| Crystal | Space group | Functional | Average electron effective mass [m₀] |
|---|---|---|---|
| Rb4Br3Cl | Cmmm, #65 | ML-r2SCAN+rVV10 | 0.39 |
| LiTlZnGa4S8 | P2/m, #10 | ML-r2SCAN+rVV10 | 0.64 |
| Mg2ScPN4 | I-4, #82 | ML-HSE06 with spin-orbit coupling where it matters, over all directions | 0.78 |
| K4HBr5 | Cm, #8 | ML-r2SCAN+rVV10 | 0.47 |
| Ba4Nb2Ga2WO15 | P-1, #2 | ML-r²SCAN | 2.68 |
| B12H8Br2N4Ni | P-1 | ML-r2SCAN+rVV10 | 9.8 |
| CaAg2F12 | C2 | ML-r2SCAN+rVV10 | 4.2 |
| Cs4MgNi2Mo4O20 | P21 | ML-r2SCAN+U+rVV10 | 29 |
| SrRb2Br6 | R3, #146 | ML-r2SCAN+rVV10 | 6.4 |
| K4Nb3VO12 | I4cm, #108 | ML-r2SCAN, without spin-orbit coupling, over all directions | 0.81 |
| KNaTiF6 | P63/mmc | ML-r²SCAN | 39 |
| La2BeCoCl10 | P-62m, #189 | ML-r2SCAN+U | 48 |
| sodium hexafluoroniobate (NaNbF6) | C2/m, #12 | ML-r2SCAN+U | 20.6 |
| C4H6O4Sr | P21/c | ML-r2SCAN+rVV10 | 3.6 |
| C6H18HgTiN4Sb2Se5 | P-1, #2 | ML-r2SCAN+rVV10 | 4.0 |
| C10H14N8O2 | P-1, #2 | ML-r2SCAN+rVV10 | 4.8 |
| Ag2CdSnS4 | P-42m, #111 | ML-r²SCAN | 0.135 |
| Ge2HfO6 | C2/m, #12 | ML-r2SCAN+rVV10, without spin-orbit coupling, over all directions | 0.44 |
| Na3BiP6W3Se24 | Pmm2, #25 | ML-r2SCAN+rVV10 | 2.16 |
| Tl2KPaO4 | P2/m, #10 | ML-r²SCAN | 0.91 |
| ZnGaCu2WO7 | C2, #5 | ML-r²SCAN | 4.9 |
| RbKNaSb | P-3m1, #164 | ML-r2SCAN+rVV10 | 0.163 |
| CsRb2Rh3F12 | Pa-3, #205 | ML-r²SCAN | 6.2 |
| Co3MnO8 | Cc | ML-r2SCAN+U | 10.5 |
| Fe3CuF6 | P2_1/c, #14 | ML-r²SCAN | 1.02 |
| Ba2GeSe4 | P2_1/m, #11 | ML-r2SCAN+rVV10 | 0.70 |
| FrBi | P2_1/c, #14 | ML-r2SCAN+rVV10 | 0.42 |
| BiGa3O6 | C2/c, #15 | ML-r²SCAN | 0.91 |
| Ti2Pt2GeSi | Pm, #6 | ML-r²SCAN | 0.88 |
| Ba3Te2Se | Immm | ML-r2SCAN+rVV10 | 0.39 |
| K2Rb2AlCu4BSe8 | P1, #1 | ML-r2SCAN+rVV10 | 0.46 |
| TaNbO5 | P-42m | ML-r2SCAN+rVV10, without spin-orbit coupling, over all directions | 0.72 |